These calculated values have been blurred a little, so none is exact.

For La_Hf-Mg_Hf in hafnium oxide (HfO2) (Pca21), the approximate DFT (r2SCAN) metastable (-2/-1) defect level above the top of the valence band is 0.8 eV.
Modelling F_C-N_C in 4H-SiC with approximate DFT (r2SCAN), one finds that the metastable (+2/+3) defect level above the top of the valence band is 0.13 eV.
Going by approximate hybrid DFT (HSE06), the metastable (+2/+3) defect level above the top of the valence band for S_O-V_Ga in beta-Ga2O3 (remark: S_O–v_Ga(+3) can rearrange into a lower defect; S_O–v_Ga can rearrange into a lower defect) should be 3.4 eV.
Next is Al_Hf-C_O in ordered Hf0.5Zr0.5O2 (Pc, ordered alloy phase), where approximate PBE0 puts the metastable (0/+1) defect level above the top of the valence band at 3.8 eV.
Note that the approximate hybrid DFT (HSE06) metastable (-3/-2) defect level above the top of the valence band for H_i-O_i in ferroelectric orthorhombic HfO2 is 2.0 eV.
For a vacancy of Hf next to a vacancy of O in HfSiO4 (I41/amd), the metastable (-2/-1) defect level above the top of the valence band expected from approximate DFT (r2SCAN) is 0.96 eV.
With approximate hybrid DFT (HSE06), the metastable (-1/0) defect level above the top of the valence band for B_Si-H_i in HfSiO4 (I41/amd) is about 6.91 eV.
Property: metastable (0/+1) defect level above the top of the valence band; system: Sc_Hf-Sn_Hf in monoclinic HfO2; approximate hybrid DFT (HSE06) value: 0.5 eV.
For the metastable (-3/-2) defect level above the top of the valence band of V_Zr-H_i in zircon (ZrSiO4), approximate DFT (r2SCAN) yields about 0.58 eV.
Based on approximate DFT (r2SCAN), the metastable (0/+1) defect level above the top of the valence band for O_N-V_N in sinoite (Si2N2O) is estimated at about 1.4 eV.
